{"compound": "monolayer SnSe on NiSi2(110)", "method": "ML-r2SCAN+rVV10", "unrelaxed work of adhesion [J/m²]": 0.7}
{"compound": "monolayer GaS on Tl(10-10)", "method": "ML-r2SCAN+rVV10", "unrelaxed work of adhesion [J/m²]": 0.3}
{"compound": "NiAl(110)–ML antimonene interface", "method": "ML-r2SCAN+rVV10", "unrelaxed work of adhesion [J/m²]": 1.1}
{"compound": "TaS2–ML WSi2N4 interface", "method": "ML-r2SCAN+rVV10", "unrelaxed work of adhesion [J/m²]": 0.3}
{"compound": "Ta(110)–ML GaTe interface", "method": "ML-r2SCAN+rVV10", "unrelaxed work of adhesion [J/m²]": 1.6}
{"compound": "Sn(100)–ML h-BN interface", "method": "ML-r2SCAN+rVV10", "unrelaxed work of adhesion [J/m²]": 0.3}
{"compound": "Fe(110)–ML MoSSe (S side down) interface", "method": "ML-r2SCAN+rVV10", "unrelaxed work of adhesion [J/m²]": 1.6}
{"compound": "Mo(111)–ML ZrS2 interface", "method": "ML-r2SCAN+rVV10", "unrelaxed work of adhesion [J/m²]": 2.6}
{"compound": "ZrSiS–ML GaSe interface", "method": "ML-r2SCAN+rVV10", "unrelaxed work of adhesion [J/m²]": 0.3}
{"compound": "graphite–ML MoSSe (Se side down) interface", "method": "ML-r2SCAN+rVV10", "unrelaxed work of adhesion [J/m²]": 0.3}
{"compound": "CuZn(110)–ML HfS2 interface", "method": "ML-r2SCAN+rVV10", "unrelaxed work of adhesion [J/m²]": 0.5}
{"compound": "Ag(100)–ML BiOI interface", "method": "ML-r2SCAN+rVV10", "unrelaxed work of adhesion [J/m²]": 0.5}